Machine-learning estimates, not calculations

{"formula": "CaCd2Sb2(0001) [P-3m1] covered by ZrRh3(100) [Pm-3m]", "xc": "ML-r2SCAN+rVV10", "remark": "this method failed a lab check: work of separation", "work of separation [J/m²]": 2.67}